{"formula": "Sm3BO3N2", "sg": "Pnma", "xc": "ML-r2SCAN", "remark": "4f levels left out", "estimated volumetric deformation potential of the energy gap [eV]": 0.33}